Estimates for ideal, clean interfaces

crystal & theory & remark & ideal work of separation [J m-2] \\
\hline
C2/m Pt3Si(110) on Im-3m Nb(110) & ML-predicted r²SCAN+rVV10 & - & 4.79 \\
I4$_{1}$22 CdAs$_{2}$(100) on a P6$_{3}$/m LaBr$_{3}$(10-10) substrate & ML-predicted r²SCAN+rVV10 & - & 0.62 \\
Fm-3m Al(110) on a Pnma Cs$_{2}$S(100) substrate & ML-predicted r²SCAN+rVV10 & this method failed a lab check: work of separation & 0.33 \\
Fm-3m KBr(100) on a F-43m GaSb(110) substrate & ML-predicted r²SCAN+rVV10 & - & 0.17 \\
Pnma TiSi(210) on a Pnma NiSi(011) substrate & ML-predicted r²SCAN+rVV10 & - & 2.87 \\
P6$_{2}$22 NbSi$_{2}$(10-10) on a R-3c Ni$_{3}$C(01-12) substrate & ML-predicted r²SCAN+rVV10 & - & 4.53 \\
Cmcm CaTi$_{2}$O$_{4}$(001) on a Pm-3m TbHg(111) substrate & ML-predicted r²SCAN+rVV10 & - & 2.06 \\
Fm-3m Co2MnAl(111) on I4/mmm Sr4As2O(110) & ML-predicted r²SCAN+rVV10 & this method failed a lab check: work of separation & 1.36 \\
Pm-3m FeRh(100) on a P6$_{3}$/mmc NiSb(10-11) substrate & ML-predicted r²SCAN+rVV10 & - & 3.92 \\
P63/mmc PtSn(10-10) on I-42d ZnGeAs2(101) & ML-predicted r²SCAN+rVV10 & this method failed a lab check: work of separation & 1.13 \\
Fd-3m LaPt$_{2}$(111) on a P-3m1 TiTe$_{2}$(0001) substrate & ML-predicted r²SCAN+rVV10 & - & 1.52 \\
P6/mmm NbB$_{2}$(10-11) on a Pm-3m RbCaF$_{3}$(110) substrate & ML-predicted r²SCAN+rVV10 & this method failed a lab check: work of separation & 0.77 \\
Ga(010) on BeAl2O4(100) (olivine structure) & ML-predicted r²SCAN+rVV10 & this method failed a lab check: a work of adhesion's change between two substrates & 1.37 \\
R-3m CuAlO$_{2}$(01-12) on a R-3m B$_{6}$P(10-11) substrate & ML-predicted r²SCAN+rVV10 & - & 1.82 \\
I4/mcm Mo$_{5}$Si$_{3}$(110) on a P6$_{3}$/mmc Ru(10-10) substrate & ML-predicted r²SCAN+rVV10 & - & 5.07 \\
Fm-3m PrH2(111) on P63mc CdBr2(0001) & ML-predicted r²SCAN+rVV10 & this method failed a lab check: work of separation & 0.54 \\
Fm-3m Pt(111) on a P4/mmm TiAl(001) substrate & ML-predicted r²SCAN+rVV10 & - & 6.34 \\
I-42d CdSnP$_{2}$(110) on an I4/mmm Na$_{2}$HgO$_{2}$(110) substrate & ML-predicted r²SCAN+rVV10 & - & 0.48 \\
Pm-3m TbZn(100) on an I4/mmm MoSi$_{2}$(001) substrate & ML-predicted r²SCAN+rVV10 & - & 3.35 \\
I4$_{1}$/a BaWO$_{4}$(112) on a P4/nmm TmOI(001) substrate & ML-predicted r²SCAN+rVV10 & - & 0.28 \\
Pmn2$_{1}$ Cu$_{2}$ZnSiS$_{4}$(110) on a Pnma SnSe(100) substrate & ML-predicted r²SCAN+rVV10 & - & 0.31 \\
I4/mcm W5Si3(100) on P-31c Ti3O(10-10) & ML-predicted r²SCAN+rVV10 & - & 3.89 \\
I4/mmm Gd$_{2}$BiO$_{2}$(001) on a Pm-3n Nb$_{3}$Au(100) substrate & ML-predicted r²SCAN+rVV10 & - & 3 \\
film of Pb(111) on TiAl-terminated antiperovskite-structured Ti$_{3}$AlN(111) & ML-predicted r²SCAN+rVV10 & this method has passed no lab check, and failed one on pairs that react & 2.08 \\
R-3m TlErS$_{2}$(0001) on an I-42d CuInSe$_{2}$(101) substrate & ML-predicted r²SCAN+rVV10 & - & 0.23 \\
Al(111) on MoSi-ended Mo3Si(001) (A15 structure) & ML-predicted r²SCAN+rVV10 & this method has passed no lab check, and failed one on pairs that react & 3.16 \\
Pm-3m ErMg(100) on a P4$_{2}$/n Nb$_{3}$Si(100) substrate & ML-predicted r²SCAN+rVV10 & - & 3.28 \\
film of AgMg(110) on rhombohedral perovskite-structured LaAlO$_{3}$(11−20) & ML-predicted r²SCAN+rVV10 & this method failed a lab check: a work of adhesion's change between two substrates & 1.3 \\
Fm-3m La(100) on a R32 Ni$_{3}$S$_{2}$(10-11) substrate & ML-predicted r²SCAN+rVV10 & - & 2.9 \\
Pnma SrCaSi(100) on an I-42m Zr$_{3}$GeO$_{8}$(103) substrate & ML-predicted r²SCAN+rVV10 & - & 2.23 \\
Fm-3m Ca(110) on P-3m1 ZrTe2(0001) & ML-predicted r²SCAN+rVV10 & - & 1.41 \\
I-42d SiO$_{2}$(001) on an I-4 ZnAl$_{2}$Se$_{4}$(001) substrate & ML-predicted r²SCAN+rVV10 & - & 1.22 \\